Estimated by a model fitted to DFT

## c-BN, I incorporated on the N sublattice paired with the Be interstitial (I(N)–Beᵢ)
ML-estimated HSE06 results
binding energy (positive if they attract) (between neutral defects): 1.04 eV

## zinc-blende GaAs, Zn incorporated on the Ga sublattice paired with the Ni interstitial (Zn(Ga)–Niᵢ)
surrogate HSE06 results
binding energy (positive if they attract) (Zn_Ga(-1) + Ni_i(0) → Zn_Ga–Ni_i(-1)): 0.17 eV

## wurtzite AlN (space group P63mc), C on N's site next to In on Al's site
ML-predicted HSE06 results
binding energy (positive if they attract) (C_N(+1) + In_Al(0) → C_N–In_Al(+1)): 0.32 eV

## β-Si3N4 (space group P63/m), Mn on Si's site next to Zr on Si's site
ML-HSE06 results
binding energy (positive if they attract) (Mn_Si(-2) + Zr_Si(-1) → Mn_Si–Zr_Si(-3)): -0.56 eV

## o-HfO₂ (space group Pca2₁), K incorporated on the Hf sublattice paired with the H interstitial (K(Hf)–Hᵢ)
estimated HSE06 results
binding energy (positive if they attract) (K_Hf(-1) + H_i(+1) → K_Hf–H_i(0)): 0.64 eV

## zinc-blende InP (space group F-43m), Be on In's site next to Cu on In's site
ML-predicted HSE06 results
binding energy (positive if they attract) (Be_In(-1) + Cu_In(0) → Be_In–Cu_In(-1)): 0.14 eV

## β-Ga₂O₃, Sb incorporated on the Ga sublattice paired with an O vacancy (Sb(Ga)–V(O))
ML-estimated HSE06 results
binding energy (positive if they attract) (Sb_Ga(+2) + v_O(0) → Sb_Ga–v_O(+2)): 1 eV

## molybdenite (MoS₂) (space group P6₃/mmc), Be incorporated on the Mo sublattice paired with Ti incorporated on the Mo sublattice (Be(Mo)–Ti(Mo))
surrogate HSE06 results
binding energy (positive if they attract) (Be_Mo(-1) + Ti_Mo(-1) → Be_Mo–Ti_Mo(-2)): 0.33 eV

## diamond (C), B at a substitutional site paired with Si at a substitutional site (B(C)–Si(C))
ML-estimated HSE06 results
binding energy (positive if they attract) (B_C(-1) + Si_C(0) → B_C–Si_C(-1)): -1.37 eV

## 4H-SiC (space group P6₃mc), S incorporated on the Si sublattice paired with the H interstitial (S(Si)–Hᵢ)
estimated HSE06 results
binding energy (positive if they attract) (Fermi level at mid-gap): 1.31 eV

## B1 MgO, N incorporated on the O sublattice paired with Nb incorporated on the Mg sublattice (N(O)–Nb(Mg))
estimated HSE06 results
binding energy (positive if they attract) (N_O(-1) + Nb_Mg(+1) → N_O–Nb_Mg(0)): 1.15 eV

## diamond cubic Si, C interstitial paired with the Li interstitial (Cᵢ–Liᵢ)
ML-estimated HSE06 results
binding energy (positive if they attract) (C_i(-1) + Li_i(+1) + e⁻ → C_i–Li_i(-1)): 1.3 eV